| Crystal | Space group | System | Functional | Remark | Result |
|---|---|---|---|---|---|
| Si$_{3}$IrSe$_{5}$ | No. 12 | - | ML-r2SCAN | - | energy of formation -0.42 eV/atom |
| Co (0001)/SiO$_{2}$ (101) (α-cristobalite type) interface | - | - | ML-r2SCAN+rVV10 | this method failed a lab check | work of separation 0.33 J/m² |
| HfZr$_{2}$Ti$_{2}$BN$_{2}$ | No. 11 | - | ML-PBEsol | - | bulk modulus 183 GPa |
| amorphous Sn$_{17.3}$In$_{14.7}$Zn$_{5.6}$O$_{62.3}$ | - | - | ML-r2SCAN+rVV10 | a learned potential made the glass | formation energy -1.75 eV/atom |
| NaCeSc$_{2}$Tl$_{7}$F$_{18}$ | No. 163 | - | ML-r2SCAN | - | shear modulus 10.4 GPa |
| HfO(NO$_{3}$)$_{2}$ | No. 60 | - | ML-r2SCAN+rVV10 | - | hole mass 6.9 m_e |
| Ge$_{4}$Si | No. 92 | - | ML-r2SCAN | - | mean electron mass 0.35 m_e |
| Ba$_{9}$Sr$_{2}$Ti$_{12}$PbO$_{36}$ | No. 166 | neutral V$_{\mathrm{O}}$, O-rich limit | ML-r2SCAN | - | defect formation energy 4.84 eV |
| film of Ag (110) [Fm$\bar{3}$m] on YCuS$_{2}$ (100) [Pnma] | - | - | ML-r2SCAN+rVV10 with HSE06 band edges | this method failed a lab check | electron barrier 0.79 eV |
| VNi$_{2}$ contact on SiGe (001) | - | - | ML-r2SCAN with HSE06 band edges | this method failed a lab check | electron barrier 0.69 eV |
| Li$_{3}$Ba$_{2}$SbO$_{6}$ | No. 12 | - | ML-r2SCAN+rVV10 | - | energy of formation -2.37 eV/atom |
| MgB$_{3}$N$_{3}$Se | No. 2 | - | ML-r2SCAN | - | energy of formation -1.29 eV/atom |
| Cs$_{2}$Cu$_{4}$Ge$_{3}$Te$_{4}$S$_{5}$ | No. 2 | temp. 300 K | ML-r2SCAN | - | isotopically pure lattice thermal conductivity 0.53 W/(m K) |
| film of Si$_{2}$CN$_{4}$ (100) [Aea2] on BiOBr (001) [P4/nmm] | - | - | ML-r2SCAN+rVV10 | this method failed a lab check | work of separation 0.22 J/m² |
| YScSi$_{2}$O$_{7}$ | No. 5 | - | ML-r2SCAN | - | static permittivity 9.9 |
| stack with a mixed oxide of barium (75%) and polonium (25%) between amorphous SiO$_{2}$ and amorphous HfO$_{2}$ | - | - | ML-r2SCAN | a learned potential made the glass; this method failed a lab check; the HfO2 is largely crystalline | threshold shift -1.342 V |